Neural-network predictions for real and hypothetical materials (not calculations).

Calculations on BiDySr₂O₆ in Fm3̄m, cubic with ML-r²SCAN yield an elastic constant (C12) of 65 GPa.
Calculations on V4Sb2AsTe in P2/m with ML-r²SCAN yield an elastic constant (C12) of 46 GPa.
Calculations on TlTeO₃ in Im3̄, cubic with ML-r²SCAN yield an elastic constant (C12) of 20 GPa.
Calculations on PtCo₄Sc₅ in P4/mmm, tetragonal with ML-r²SCAN yield an elastic constant (C12) of 64 GPa.
Calculations on C₁₂H₁₀Br₃P₂Sb in P1̄, triclinic with ML-r2SCAN+rVV10 yield an elastic constant (C12) of 10 GPa.
With ML-r2SCAN+rVV10, we obtain for Sn₂PdAs₃ in P2, monoclinic an elastic constant (C12) of 56 GPa.
Calculations on PdSn₄NiCu₃₃Sr₉Ba₂ in Amm2, orthorhombic with ML-r²SCAN yield an elastic constant (C12) of 43 GPa.
Calculations on CaSr₂ in R3̄m, rhombohedral with ML-r²SCAN yield an elastic constant (C12) of 8 GPa.
With ML-r²SCAN, we obtain for RuSnAl4 in I41/amd an elastic constant (C12) of 72 GPa.
With ML-r²SCAN, we obtain for Rh₇Ag₂ in P3̄1m, trigonal an elastic constant (C12) of 158 GPa.
With ML-r²SCAN, we obtain for YPd9Ag2 in P4/mmm an elastic constant (C12) of 137 GPa.
Calculations on Cd₃Ge₆Te₉N₄ in F4̄3m, cubic with ML-r²SCAN yield an elastic constant (C12) of 38 GPa.